## Se-As glass (40 at.% As, balance Se)
ML-r2SCAN+rVV10 results
remark: a learned potential made the glass
formation energy per atom (E_form): -0.02 eV atom⁻¹

## Fm-3m Ag(110) on Pnma SrCaSi(100)
ML-r2SCAN+rVV10 results
remark: this method failed a lab check
work of separation per unit area: 1.45 J/m^2

## Cs₆Ba₂SrI₁₂ in R3̄, (112̄0) surface
ML-r2SCAN results
γ_surf: 0.12 J/m^2

## MnNi₆Bi in P4/nmm, (001) surface
ML-RPBE results
energy of carbon adsorption with the revised Perdew–Burke–Ernzerhof (RPBE) functional: 3.44 eV

## BaB₂Se₄ in Cc, Nd_{Ba}, in the growth that favours it most
ML-r2SCAN+rVV10 with HSE06 band edges results
remark: further charges may be stable
formation energy (EF = Eg/2): 1.69 eV

## Ba₃In₂B₂H₄O₉ in Cmcm
ML-r2SCAN results
static dielectric constant: 12.3

## monoclinic ZrTe₃(001) contact on orthorhombic BaI₂(100)
ML-r2SCAN+rVV10 with HSE06 band edges results
remark: this method failed a lab check
n-type barrier height: 2.17 eV

## AgSb₁₄As₂F₇ in Pa3̄
ML-HSE06 results
high-frequency dielectric constant: 9.5